# Neural-network predictions for real and hypothetical materials (not calculations)

Task: estimate the ML-r2SCAN meta-GGA result for a neutral Eu vacancy in LiEu2Zn [P4/mmm] (Eu-rich).
Answer: E$_{f}$ 1.5 eV

Task: estimate the ML-r2SCAN meta-GGA result for a neutral Pd vacancy in Pd21C8 [I41/a] (Pd-rich).
Answer: E$_{f}$ 1.1 eV

Task: estimate the ML-r2SCAN+rVV10 result for a neutral vacant sulfur site in Au$_{2}$GeS$_{3}$ [#36] (at the S-rich extreme).
Answer: E$_{f}$ 1.4 eV

Task: estimate the ML-r2SCAN+rVV10 result for a neutral vacant aluminum site in InAlSb$_{2}$ [#122] (at the Al-rich extreme).
Answer: E$_{f}$ 2.9 eV

Q: What does ML-r2SCAN+rVV10 give for a neutral Sb vacancy in Ba3SbAs [P63/mmc] (Sb-rich)?
A: The E$_{f}$ is 3.7 eV.

Q: What does ML-r2SCAN meta-GGA give for a neutral Ba vacancy in Ba3RhSe5 [C2/m] (Ba-rich)?
A: The E$_{f}$ is 6.0 eV.

Task: estimate the ML-r2SCAN meta-GGA result for a neutral S vacancy (VS) in SmPd3S4 [Pm-3n] (S-rich).
Answer: E$_{f}$ 2.5 eV

Q: What does ML-r2SCAN meta-GGA give for a neutral vacant lanthanum site in LaNi$_{2}$AsN [#63] (at the La-rich extreme)?
A: The E$_{f}$ is 5.4 eV.

Task: estimate the ML-r2SCAN meta-GGA result for a neutral vacant niobium site in Nb$_{3}$Ni [#86] (at the Nb-rich extreme).
Answer: E$_{f}$ 2.9 eV

Task: estimate the ML-r2SCAN meta-GGA result for a neutral Mg vacancy in PtMgGe [F-43m] (Mg-rich).
Answer: E$_{f}$ 2.1 eV

Task: estimate the ML-r2SCAN meta-GGA result for a neutral Ti vacancy in Ti2PdIn [P4/mmm] (Ti-rich).
Answer: E$_{f}$ 1.7 eV

Q: What does ML-r2SCAN meta-GGA give for a neutral vacant bismuth site in Y$_{3}$BiO$_{7}$ [#2] (at the Bi-rich extreme)?
A: The E$_{f}$ is 8.4 eV.